Estimated by a model fitted to DFT

[estimated r²SCAN] β-Ga₂O₃ (C2/m), vacancy-mediated As diffusion on the Ga sublattice, q=-1: migration barrier = 3.13 eV
[ML-estimated r²SCAN] θ-Al₂O₃ (C2/m), vacancy-mediated Cd diffusion on the Al sublattice, q=-4: migration barrier = 2.44 eV
[ML-predicted HSE] 4H-SiC (P63mc), N on Si's site next to Na on Si's site (remark: shallow levels aren't counted): E(+/0) - E_VBM = 0.4 eV
[ML-predicted HSE] m-HfO₂, defect pair of a N substitutional on O and the Fe interstitial (remark: shallow levels aren't counted): E(+/0) - E_VBM = 3.14 eV
[ML-estimated HSE] zircon (ZrSiO₄), defect pair of a Mg substitutional on Zr and a P substitutional on Si: binding energy of the complex for neutral pair from neutral constituents (> 0 is attractive) = 5.54 eV
[surrogate HSE] Si-I, defect pair of the C interstitial and the Cu interstitial (remark: shallow levels aren't counted): E(0/-) - E_VBM = 0.8 eV
[surrogate HSE] 2H-AlN, defect pair of an In substitutional on Al and the C interstitial (remark: shallow levels aren't counted): E(2+/+) - E_VBM = 1.7 eV
[ML-predicted HSE] zinc blende ZnTe (F4̄3m), vacancy-mediated Y diffusion on the Zn sublattice, q=-1: migration barrier = 1.48 eV
[ML-HSE] rutile SnO₂, defect pair of a Ta substitutional on Sn and the F interstitial: binding energy of the complex for neutral pair from neutral constituents (> 0 is attractive) = 2.59 eV
[estimated HSE] periclase (MgO), defect pair of the C interstitial and the N interstitial (remark: shallow levels aren't counted): E(0/-) - E_VBM = 4.09 eV
[ML-HSE] h-BN, defect pair of a Mg substitutional on B and a N vacancy: binding energy of the complex for Mg_B′ + V_N• → (Mg_B–V_N)× (> 0 is attractive) = 4.5 eV
[ML-HSE] monoclinic HfZrO₄ (Pc), defect pair of a Sc substitutional on Zr and an Y substitutional on Hf, ordered alloy: binding energy of the complex for Sc_Zr′ + Y_Hf′ → (Sc_Zr–Y_Hf)′′ (> 0 is attractive) = -0.14 eV
[estimated HSE] molybdenite (MoS₂) (P6₃/mmc), defect pair of the Cu interstitial and the Cu interstitial: binding energy of the complex for Cuᵢ× + Cuᵢ× → (Cuᵢ–Cuᵢ)× (> 0 is attractive) = 0.88 eV
[surrogate r²SCAN] Sc2O3 (Ia-3), Br migration by the vacancy mechanism, bixbyite, on O's site, paired with a vacancy of O, charge +3: migration barrier = 1.94 eV
[surrogate HSE] beta-Si₃N₄ (P6₃/m), defect pair of a Zn substitutional on Si and the H interstitial: binding energy of the complex for Fermi level at the conduction band minimum (> 0 is attractive) = -0.88 eV
[ML-HSE] diamond-cubic Ge (Fd3̄m), Zn–vacancy pair (remark: shallow levels aren't counted): E(0/-) - E_VBM = 0.06 eV